Crystal  Space group  Functional  Remark  Result
In0.9375Ga0.0625P/In0.3125Al0.6875As0.125P0.875 on GaAs(001)  -  ML-HSE06+SOC  this method failed a lab check  barrier height for holes going from In$_{0.9375}$Ga$_{0.0625}$P to In$_{0.3125}$Al$_{0.6875}$As$_{0.125}$P$_{0.875}$ 0.4 eV
cubic AlBaPt  P2$_{1}$3  ML-r2SCAN  -  estimated band gap 0.0 eV
monoclinic CrP$_{8}$V$_{3}$W$_{4}$  C2/m  ML-PBEsol+SOC  -  electron-phonon resistivity at 300 K 74 μΩ-cm
Nd3CoAlS7  P63  ML-r2SCAN  -  bulk modulus B$_{0}$ 63 GPa
tetragonal WO$_{3}$(001) with a tetragonal Pd$_{4}$S(110) overlayer  -  ML-r2SCAN+rVV10 with HSE06 band edges  this method failed a lab check  n-SBH -0.5 eV
melt-quenched amorphous SiWO$_{x}$N$_{y}$ (Si:W = 94:6, O:N = 94:6)  -  ML-r2SCAN+rVV10  a learned potential made the glass  energy of formation -2.8 eV/atom
amorphous SiO2/HfO2 with an oxide layer of 50% La and 50% Tl  -  ML-r2SCAN  a learned potential made the glass; this method failed a lab check; the HfO2 is largely crystalline  change in threshold voltage -0.92 V
GeAs2O4  P21/c  ML-r2SCAN  -  shear modulus 11 GPa
interface between Ru(0001) and La-terminated La$_{2}$SiO$_{5}$(010)  -  ML-r2SCAN+rVV10 with HSE06 band edges  -  n-SBH 2.5 eV
I4/mmm In(101) on P31c Si3N4(10-10)  -  ML-r2SCAN+rVV10  this method failed a lab check  ideal work of separation 1.7 J m-2
monoclinic Be$_{3}$Na$_{8}$O$_{16}$Sn$_{4}$Zn  Pc  ML-HSE06  -  estimated band gap 3.9 eV
hexagonal CdMg$_{2}$Mn  P6$_{3}$/mmc  ML-vdW-DF-cx  -  ΔE$_{f}$ 0.2 eV/atom
melt-quenched amorphous As$_{13}$Ga$_{17}$Ge$_{37}$Se$_{33}$  -  ML-r2SCAN+D3  a learned potential made the glass  estimated band gap excluding tail states 1.4 eV
β-Al0.75In0.5Ga0.75O3/β-AlIn0.5Ga0.5O3 on β-AlGaO3(−201)  -  an ML model of a dielectric-dependent hybrid+SOC  this method failed a lab check  barrier height for holes going from β-Al$_{0.75}$In$_{0.5}$Ga$_{0.75}$O$_{3}$ to β-AlIn$_{0.5}$Ga$_{0.5}$O$_{3}$ 0.1 eV
Fe2ZrO5  Cmcm  ML-r2SCAN+U, with HSE06's ε∞  -  static relative permittivity 18
monoclinic C$_{3}$Ta$_{2}$Zr  C2/m  ML-r2SCAN  -  Drude plasma energy ħΩ_p 6.3 eV